Neural-network predictions (not calculations)

## Ge2 O5 Sr1 (space group Cmce), neutral O vacancy (V_{O}), O-rich
ML-DFT-r2SCAN results
formation energy: 3.57 eV